Machine-learning estimates, not calculations

Compound  Theory  Remark  Result
Pd(111) on TiO2(001) (brookite structure)  ML-predicted r2SCAN+rVV10  this method failed a lab check: a work of adhesion's change between two substrates  work of interfacial separation per unit area 1.16 J m-2
film of tetragonal Y2BiO2(101) on tetragonal ZrSiSe(001)  ML-predicted r2SCAN+rVV10  -  interface separation energy 0.79 J m-2